Surrogate-model predictions

[estimated hybrid DFT (HSE06)] monoclinic HfO2 in P21/c, B on Hf's site next to interstitial Li: pairing energy for n-type limit, EF = Ec (positive = bound) = 1.74 eV
[surrogate hybrid DFT (HSE06)] 4H-SiC in P63mc, Sc(Si)–Mg(C) complex (remark: shallow levels aren't counted): charge-state transition level (+3/+2) referenced to the VBM = 0.13 eV
[estimated hybrid DFT (HSE06)] m-ZrO2, Ta(Zr)–B(Zr) complex: pairing energy for Fermi level at the host's own trapped hole's level (positive = bound) = -0.06 eV
[ML-hybrid DFT (HSE06)] wurtzite BeO, Ge(Be)–Ga(Be) complex: pairing energy for (Ga(Be)-Ge(Be))[+1] from Ga(Be)[+1] + Ge(Be)[0] (positive = bound) = 0.2 eV
[surrogate hybrid DFT (HSE06)] zinc blende GaAs, Mn(i)–H(i) complex (remark: shallow levels aren't counted): charge-state transition level (+2/+1) referenced to the VBM = 0.05 eV
[ML-estimated hybrid DFT (HSE06)] C in Fd-3m, Na(i)–C(i) complex: pairing energy for (C(i)-Na(i))[0] from C(i)[-1] + Na(i)[+1] (positive = bound) = 3.21 eV
[estimated hybrid DFT (HSE06)] 2H-MoS2 in P63/mmc, F(i)–C(S) complex: pairing energy for neutral defects (positive = bound) = 0.65 eV
[surrogate hybrid DFT (HSE06)] zircon-type ZrSiO4, V(Zr)–Zn(Si) complex: pairing energy for (Zn(Si)-V(Zr))[-4] from Zn(Si)[-2] + V(Zr)[-2] (positive = bound) = -0.35 eV
[surrogate hybrid DFT (HSE06)] HfZrO4 (hafnium zirconium oxide) in Pc, Y(Zr)–Sc(Zr) complex, ordered mixed crystal (remark: shallow levels aren't counted): charge-state transition level (0/-2) referenced to the VBM = 1.18 eV
[ML-predicted DFT (r2SCAN)] zinc blende ZnTe, diffusion of interstitial Ge, q = +2: migration barrier = 0.96 eV
[ML-hybrid DFT (HSE06)] α-quartz SiO2 in P3221, K(i)–Cu(i) complex: pairing energy for neutral defects (positive = bound) = 4.17 eV
[ML-hybrid DFT (HSE06)] tungstenite (WS2) in P63/mmc, Re(W)–Nb(W) complex: pairing energy for neutral defects (positive = bound) = 1.49 eV
[ML-predicted hybrid DFT (HSE06)] wurtzite GaN in P63mc, Li on Ga's site next to interstitial N (remark: shallow levels aren't counted): charge-state transition level (+1/0) referenced to the VBM = 1.39 eV
[surrogate DFT (r2SCAN)] zinc blende ZnS, diffusion of interstitial Co, q = 0: migration barrier = 0.43 eV
[ML-estimated hybrid DFT (HSE06)] hexagonal BN, Li(B)–Ca(B) complex: pairing energy for EF = Ev + Eg/2 (positive = bound) = 1.25 eV
[ML-predicted DFT (r2SCAN)] Y2O3 in Ia-3, Mg migration by the interstitial mechanism, bixbyite, charge 0: migration barrier = 1.11 eV